Estimates for ideal, clean interfaces

P63/mmc Ta2AlC(0001) on P-3m1 Ti2O(01-11) by ML-estimated r²SCAN+rVV10 -> work of separation per unit area 4.34 J/m^2
I4/mcm CoSn$_2$(110)/P-3m1 Ta$_2$C(0001) by ML-estimated r²SCAN+rVV10 -> work of separation per unit area 3.72 J/m^2
Pm-3m Ti$_3$InN(100)/I-4 Ni$_3$P(110) by ML-estimated r²SCAN+rVV10 -> work of separation per unit area 3.81 J/m^2
C2/m CuAl(10-1)/Pnma ZrPtGe(101) by ML-estimated r²SCAN+rVV10 -> work of separation per unit area 3.2 J/m^2
Fd-3m LaRu$_2$(110)/F-43m SiC(110) by ML-estimated r²SCAN+rVV10 (remark: this method failed a lab check: work of separation) -> work of separation per unit area 3.63 J/m^2
P6$_3$/mmc V$_2$AlC(0001)/I-4 Ni$_3$P(110) by ML-estimated r²SCAN+rVV10 -> work of separation per unit area 4.4 J/m^2
I4$_1$/amd YSi$_2$(001)/F-43m InP(100) by ML-estimated r²SCAN+rVV10 (remark: this method failed a lab check: work of separation) -> work of separation per unit area 1.71 J/m^2
Fm-3m Pd(110)/Pm-3m Ti$_3$AlC(111) by ML-estimated r²SCAN+rVV10 -> work of separation per unit area 5.01 J/m^2
I4/mmm Bi$_2$O$_2$Se(103)/Pnma CsPbBr$_3$(010) by ML-estimated r²SCAN+rVV10 -> work of separation per unit area 0.53 J/m^2
Pmmn TaNi$_3$(001)/P-62m TaN(10-10) by ML-estimated r²SCAN+rVV10 -> work of separation per unit area 4.43 J/m^2
Fd-3m Ge(110) on C2/c ZnSiO3(110) by ML-estimated r²SCAN+rVV10 -> work of separation per unit area 1.07 J/m^2
P21/c ZnAs2(100) on Fm-3m LiF(100) by ML-estimated r²SCAN+rVV10 -> work of separation per unit area 0.19 J/m^2
P6$_3$/mmc Ti$_2$AlC(0001)/P4$_2$/mnm MnO$_2$(101) by ML-estimated r²SCAN+rVV10 (remark: this method failed a lab check: work of separation) -> work of separation per unit area 6.13 J/m^2
P-6m2 MoC(10-11)/P6$_3$/mmc Zr$_3$Al$_3$C$_5$(0001) by ML-estimated r²SCAN+rVV10 -> work of separation per unit area 2.6 J/m^2
Pbcn W$_2$C(010)/I4/mmm VNi$_3$(112) by ML-estimated r²SCAN+rVV10 -> work of separation per unit area 4.97 J/m^2
Fd-3m LiGa(110)/P6$_3$/mmc Ti$_2$AlN(10-10) by ML-estimated r²SCAN+rVV10 -> work of separation per unit area 1.44 J/m^2
Pm-3m PrCd(110)/Pnma TiSi(001) by ML-estimated r²SCAN+rVV10 -> work of separation per unit area 2.18 J/m^2
P4/nmm ZrSiS(001)/I23 Bi$_{12}$GeO$_{20}$(100) by ML-estimated r²SCAN+rVV10 (remark: this method failed a lab check: work of separation) -> work of separation per unit area 0.67 J/m^2
Pna2$_1$ ZnGeN$_2$(100)/Fm-3m ZrO$_2$(111) by ML-estimated r²SCAN+rVV10 -> work of separation per unit area 1.68 J/m^2
Pbcn W$_2$C(101)/Fm-3m PrH$_2$(111) by ML-estimated r²SCAN+rVV10 -> work of separation per unit area 2.9 J/m^2
P6$_3$/mcm Zr$_5$Si$_3$(10-10)/P6$_3$/mmc Zr$_2$InN(0001) by ML-estimated r²SCAN+rVV10 -> work of separation per unit area 3.92 J/m^2
I4/mcm Co$_2$B(101)/P4/mmm K$_2$PdCl$_4$(111) by ML-estimated r²SCAN+rVV10 (remark: this method failed a lab check: work of separation) -> work of separation per unit area 1.22 J/m^2
Pm-3m TlBr(110)/Cmcm BaPdS$_2$(110) by ML-estimated r²SCAN+rVV10 -> work of separation per unit area 0.49 J/m^2
Pm-3m TmTl(111) on Fm-3m NiSi2(111) by ML-estimated r²SCAN+rVV10 -> work of separation per unit area 2.38 J/m^2